Formula; Symmetry; Functional; Remark; Predicted bandgap [eV]
Na2PbS3; #15; ML-HSE06; -; 1.46
BaSn2Te3; #15; ML-HSE06; -; 1.26
CrIn2Fe2P7O25; #2; ML-HSE06; -; 3.41
BePb3OF7; #4; ML-HSE06; -; 4.25
Sr6Cd3Ga2O12; #14; ML-GW (G0W0 from r2SCAN); -; 3.70
Sm3TaO4S3; Pna21; ML-HSE06; 4f levels left out; 3.62
LiSb(PO4)2; #12; ML-HSE06; -; 4.51
LiAs3O8; #14; ML-HSE06; -; 3.07
Y3RuCuAuTe6; P1; ML-HSE06; -; 0.23
Na2Hg7Ir7OsF49; #56; ML-GW (G0W0 from r2SCAN); -; 2.34
BaLaO(OH)Se; #166; ML-G0W0 with spin-orbit coupling; -; 4.12
CsLi3I4; #6; ML-GW (G0W0 from r2SCAN); -; 6.33
BaSr2Y3As3P2O17; #2; ML-HSE06; -; 5.41
C4H8ClLiO2; #11; ML-HSE06; -; 7.14
CsRbPbF6; #149; ML-HSE06; -; 5.83
Cr4GeO8; #216; ML-HSE06; -; 3.74
Ag3AuF6; #58; ML-HSE06; -; 2.31
Ta14W2Se3S21; #2; ML-HSE06; -; 0.10
Na2ZnSiSe3S; #1; ML-HSE06; -; 3.53
NiCu6Ga; #81; ML-HSE06; -; 0.00
Rb4AlAgAs2; C2/m; ML-HSE06; -; 1.14
SiP2O7NH3; #143; ML-HSE06; -; 7.72
KTlCr2O8; #147; ML-HSE06; -; 3.46
HgMg6O7; #4; ML-HSE06; -; 2.91
LiPt17S36; #164; ML-HSE06+D3; -; 0.00
Ra3MoO6; #59; ML-DD-r2SCANH with spin-orbit coupling; -; 4.03
K2CuCl4; #4; ML-HSE06; -; 2.85
BeAl2SiO6; #215; ML-GW (G0W0 from r2SCAN); -; 9.05
Ba2SrLu6Zr3O18; I-42d; ML-HSE06; -; 5.39
MgTeO4; #14; an ML model of an optimally tuned hybrid with spin-orbit coupling; -; 4.43
Rb2WO2F4; #40; ML-HSE06; -; 5.80
Ac3InO6; #206; ML-DD-r2SCANH with spin-orbit coupling; -; 3.40